Estimated by a model fitted to DFT

[ML-predicted r2SCAN+rVV10] CoSn(10-10) on top of Si(111) (remark: this method failed a lab check: work of separation): work of separation = 2.65 J/m²
[ML-predicted r2SCAN+rVV10] NiSi(001) on top of LuIr2(110): work of separation = 4.13 J/m²
[ML-predicted r2SCAN+rVV10] TaMoN(001) on top of Rh(100): work of separation = 3.1 J/m²
[ML-predicted r2SCAN+rVV10] YCo5(10-10) on top of Pt2Ge(11-21): work of separation = 3.37 J/m²
[ML-predicted r2SCAN+rVV10] NiAs(10-10) on top of InP(110) (remark: this method failed a lab check: work of separation): work of separation = 0.95 J/m²
[ML-predicted r2SCAN+rVV10] CoSn2(101) on top of Sr2Sn(100) (remark: this method failed a lab check: work of separation): work of separation = 1.12 J/m²
[ML-predicted r2SCAN+rVV10] Cu3Al(100) on top of V3Si(110): work of separation = 3.86 J/m²
[ML-predicted r2SCAN+rVV10] Ag2F(01-11) on top of CuCl(110) (remark: this method failed a lab check: work of separation): work of separation = 0.66 J/m²
[ML-predicted r2SCAN+rVV10] TiO2(101) [P4_2/mnm] on top of Cu2ZnSiTe4(110): work of separation = 0.52 J/m²
[ML-predicted r2SCAN+rVV10] P-3m1 La2O2Se(01-11) on I-42d AgAlSe2(110): work of separation = 0.68 J/m²
[ML-predicted r2SCAN+rVV10] Be(0001) on GeO2(101) (rutile structure) (remark: this method failed a lab check: a work of adhesion's change between two substrates): work of separation = 2.33 J/m²
[ML-predicted r2SCAN+rVV10] Sr2Nb5O9(001) on top of KErS2(0001) (remark: this method failed a lab check: work of separation): work of separation = 0.45 J/m²
[ML-predicted r2SCAN+rVV10] Al3Sc(111)/rock salt-structured KBr(001) (remark: this method failed a lab check: a work of adhesion's change between two substrates): work of separation = 0.35 J/m²
[ML-predicted r2SCAN+rVV10] V5Si3(100) on top of NdTe(100): work of separation = 2.37 J/m²
[ML-predicted r2SCAN+rVV10] P4/mmm TaRu(110) on I4/mmm Ba2ZnN2(101) (remark: this method failed a lab check: work of separation): work of separation = 2.26 J/m²
[ML-predicted r2SCAN+rVV10] Tc(10-10) on top of InGaSb2(100) [zincblende (110)] (remark: this method failed a lab check: work of separation): work of separation = 2.35 J/m²
[ML-predicted r2SCAN+rVV10] Pnma Co2Si(100) on P213 PdGa(110): work of separation = 3.71 J/m²
[ML-predicted r2SCAN+rVV10] R-3m KErS2(10-14) on Fm-3m SrF2(110): work of separation = 0.78 J/m²
[ML-predicted r2SCAN+rVV10] P63/mmc Tc(10-11) on Fm-3m Ni(100): work of separation = 5.24 J/m²
[ML-predicted r2SCAN+rVV10] Ag(111) on top of BiI3(0001) (remark: this method failed a lab check: work of separation): work of separation = 0.45 J/m²
[ML-predicted r2SCAN+rVV10] Mo2B(101) on top of Ti(10-10): work of separation = 5.27 J/m²
[ML-predicted r2SCAN+rVV10] Pt(001) on Sr-ended SrMoO3(001) (cubic perovskite structure) (remark: this method has passed no lab check, and failed one on pairs that react): work of separation = 2.01 J/m²
[ML-predicted r2SCAN+rVV10] Ni(001) on KMgF3(110) (cubic perovskite structure) (remark: this method failed a lab check: a work of adhesion's change between two substrates): work of separation = 0.65 J/m²
[ML-predicted r2SCAN+rVV10] P63/mcm Zr5Ge3(10-10) on Fd-3m Si(110) (remark: this method failed a lab check: work of separation): work of separation = 3.51 J/m²
[ML-predicted r2SCAN+rVV10] PtAs2(100) on top of ThS2(100): work of separation = 0.85 J/m²
[ML-predicted r2SCAN+rVV10] In(110) on top of TiAlN2(110) [rock salt (100)]: work of separation = 0.83 J/m²
[ML-predicted r2SCAN+rVV10] IrSi(101) on top of Ir2Si(010): work of separation = 3.92 J/m²
[ML-predicted r2SCAN+rVV10] Ta(110) on top of AlInN2(110) [wurtzite (10-10)] (remark: this method failed a lab check: work of separation): work of separation = 3.08 J/m²
[ML-predicted r2SCAN+rVV10] MgBr2(0001) on top of cubic GaN(111)A: work of separation = 0.27 J/m²
[ML-predicted r2SCAN+rVV10] TaP(001) on top of PtAs2(110) (remark: this method failed a lab check: work of separation): work of separation = 3.7 J/m²
[ML-predicted r2SCAN+rVV10] Pm-3m YPd3(100) on F-43m CdTe(100) (remark: this method failed a lab check: work of separation): work of separation = 1.55 J/m²
[ML-predicted r2SCAN+rVV10] AuSn(10-11) on top of WSi2(001): work of separation = 2.14 J/m²